a Fe$_3$SiGe$_2$(10-11) slab (P6/mmm) was studied in ML-r2SCAN, where its surface formation energy equals 1.59 J/m².
the junction between GaP and AlP$_{0.6875}$As$_{0.3125}$, (001) orientation, at the in-plane lattice constant of GaAs was studied in ML-HSE06 + SOC (remark: this method failed a lab check), where its CBM of AlAs$_{0.3125}$P$_{0.6875}$ relative to GaP equals -0.23 eV.
GaAs0.875Sb0.125/Al0.25Ga0.75As0.75Sb0.25 on In0.875Al0.125As(001) was studied in ML-HSE06 + SOC (remark: this method failed a lab check), where its VBM of GaAs$_{0.875}$Sb$_{0.125}$ relative to Al$_{0.25}$Ga$_{0.75}$As$_{0.75}$Sb$_{0.25}$ equals 0.09 eV.
Within ML-r2SCAN, amorphous Ge$_{38}$Si$_{52}$Te$_{10}$ (remark: a learned potential made the glass) is found to have a static relative permittivity of 17.9.
K$_2$CaTe$_2$ (Ibam) was studied in ML-r2SCAN+rVV10 (remark: without LO-TO splitting), where its maximum zone-center phonon frequency (no LO-TO splitting) equals 217 1/cm.
A vacancy on the O sublattice ($\mathrm{V_{O}}$) in Ca$_3$CO$_5$ (Pmn2$_1$) was studied in ML-HSE06 (remark: further charges may be stable), where its (+1/0) charge transition level above the VBM equals 3.95 eV.
AlHgGe$_4$ (C2) was studied in ML-r2SCAN, where its average linear thermal expansion coefficient at 300 K equals 9.5 ppm/K.
Within ML-r2SCAN, BeAl$_4$S$_7$ (C2) is found to have a predicted energy band gap of 3.30 eV.
amorphous Hf$_{54}$N$_{41}$H$_5$ (2.569 g/cm3) was studied in ML-r2SCAN+rVV10 (remark: a learned potential made the glass), where its energy of formation equals -1.42 eV atom⁻¹.
Within ML-r2SCAN+U, CsFe2F6 (Fd-3m) (remark: without LO-TO splitting) is found to have a maximum zone-center phonon frequency (no LO-TO splitting) of 541 1/cm.
Within an ML model of a learned potential, amorphous As$_{13}$Sb$_{67}$S$_{20}$ is found to have a mass per unit volume of 5.48 g/cm^3.
Within ML-r2SCAN+rVV10, Rb$_2$CuAlP$_2$ (Ibam) (at 300 K) is found to have a lattice thermal conductivity κ$_{pure}$ of isotopically pure material of 2.24 W m⁻¹ K⁻¹.
Within ML-r2SCAN, a (01-12) slab of La2AsBr2 (#166) is found to have a work function Φ of 3.12 eV.
Within ML-HSE06, AlO(NO$_3$) (Pnma) is found to have a predicted energy band gap of 5.03 eV.
β-Al1.25In0.25Ga0.5O3/β-Al0.5In0.25Ga1.25O3 on β-Al0.5Ga1.5O3(010) was studied in an ML model of a dielectric-dependent hybrid + SOC (remark: this method failed a lab check), where its VBM of β-Al$_{1.25}$In$_{0.25}$Ga$_{0.5}$O$_3$ relative to β-Al$_{0.5}$In$_{0.25}$Ga$_{1.25}$O$_3$ equals -0.25 eV.
ScHf$_3$Mo$_8$ (R3m) was studied in ML-r2SCAN, where its average linear thermal expansion coefficient at 300 K equals 5.5 ppm/K.
Cu$_2$CdSnTe$_2$S$_2$ (C2) was studied in ML-HSE06, where its electronic dielectric constant equals 9.5.
Within ML-r2SCAN+rVV10, F-43m ZnS(110) on Cm ScAl3N4(010) [wurtzite (11-20)] (remark: this method failed a lab check) is found to have a work per unit area to separate the interface into two free surfaces of 0.99 J/m².
Within ML-r2SCAN+rVV10, PdGa$_2$S$_6$ in bilayer form (remark: this method failed a lab check) is found to have an energy per unit area required to separate the layers of 0.339 J/m².
Within ML-r2SCAN, the Si(001)–ScZn interface, with segregated Pt is found to have a γ$_{int}$ of -0.44 J/m².
The (100) surface of Cd2HfO4 (C2/m) was studied in ML-PBEsol, where its ionization potential (IP) equals 5.89 eV.
Be$_5$Ga$_6$CO$_{14}$ (C2/m) was studied in ML-r2SCAN, where its bulk modulus K equals 196 GPa.
K$_2$TiF$_5$ (P-42$_1$m) was studied in ML-r2SCAN and HSE06, where its static dielectric constant κ equals 6.9.
BaY$_2$Ge$_3$O$_{10}$ (P2$_1$/m) was studied in ML-HSE06, where its predicted energy band gap equals 5.51 eV.